# Values estimated by a neural network for materials that may not exist

We ran ML-r²SCAN+rVV10 with HSE06 band edges on Fe on Zn's site in AgZn2AlTe4 (I-42m) (remark: further charges may be stable) and found that its acceptor ionization energy (−/0) is 1.64 eV.